Predictions of a model fitted to DFT for possibly hypothetical materials:

Mn₂Ni₃Ga in #194, (0001)-oriented surface | ML-r²SCAN | specific surface energy: 1.90 J/m²
CaCd(TiO₃)₂ in #148, (112̄3)-oriented surface | ML-r²SCAN | ionisation energy: 6.67 eV
Ta₂O₅(100)–La(111) interface | ML-r2SCAN+rVV10 (remark: this method failed a lab check) | ideal work of separation (W_sep): 2.10 J/m²
interface between YRh₅ and InGaAs₂(110) | ML-r²SCAN | interfacial energy γ: -0.69 J/m²
CdS(101̄0) [P6₃mc]/MgAl₂Se₄(0001) [R3̄m] | ML-r2SCAN+rVV10 (remark: this method failed a lab check) | separation work: 0.23 J/m²
TaRh₃Al₂ in #123, (103)-oriented surface | an ML model of the study of adsorption in HSE06 (starting from r2SCAN's structures) | H adsorption energy (HSE06): -1.09 eV
RbNaThBr6 in P-31c | ML-r2SCAN+rVV10 | electron band mass: 36 m0
SiC(110) [F4̄3m] on top of BiOI(001) [P4/nmm], coincidence cell 2 | ML-r2SCAN+rVV10 with HSE06 band edges | VBO (SiC relative to BiOI): 0.86 eV
Si₂ON₂ (disilicon dinitride oxide) in #46 | ML-r²SCAN (remark: without LO-TO splitting) | maximum zone-center phonon frequency (no LO-TO splitting): 1138 cm-1
ZrWN₂ in #12, (100)-oriented surface | ML-r²SCAN | meta-GGA (r2SCAN) adsorption energy for *H: -0.68 eV
Ge₉P₆H₁₄C₈N₁₂ in #62 | ML-r2SCAN+rVV10 | hole effective mass: 1.80 m0
La₂BaZnSe₅ in #36 | ML-r²SCAN | electron band mass: 0.52 m0
a-Nb₀.₉Hf₀.₁O₂.₄₅/3C-SiC heterojunction | ML-r2SCAN with hybrid band edges (remark: a learned potential made the glass; this method failed a lab check) | conduction band offset (CBO, Nb₀.₉Hf₀.₁O₂.₄₅ relative to 3C-SiC): 0.76 eV
Ba₃ScPu₂O₉ in #164, (0001)-oriented surface | ML-r²SCAN | specific surface energy: 1.15 J/m²
monolayer PtS2 on Ti3C2Cl2 | ML-r2SCAN+rVV10 with HSE06 band edges (remark: this method failed a lab check) | electron injection barrier: 0.45 eV
a-Al–Sb–Te–Se (35 at.% Al, 5 at.% Sb, 12 at.% Te and 48 at.% Se) | ML-r2SCAN+rVV10 (remark: a learned potential made the glass) | mass density (ρ): 4.22 g/cc
GdIn₃O₆ in #73 | ML-r²SCAN | static dielectric constant: 12.7
CsS(011) [Immm] on top of Cs₂HgO₂(001) [I4/mmm] | ML-r2SCAN+rVV10 with HSE06 band edges | VBO (CsS relative to Cs₂HgO₂): 0.85 eV
NiMg₅Ta₂O₂N₆ in #6 | ML-r²SCAN | electronic contribution to the dielectric constant: 7.20
Mg₂AuVO₆ in #36, (130)-oriented surface | ML-r²SCAN | ionisation energy: 6.75 eV
Al₂CuSi₂PdPt in #31 | ML-r²SCAN | predicted electronic band gap: 0.00 eV
interface between ScAu and β-Ga₂O₃(100) | ML-r2SCAN with HSE06 band edges (remark: this method failed a lab check) | electron injection barrier: 0.04 eV
Hf2BiP in P4/nmm | ML-r²SCAN | predicted electronic band gap: 0.00 eV
MgP₂ in #98 | ML-r²SCAN | bulk elastic modulus: 51.7 GPa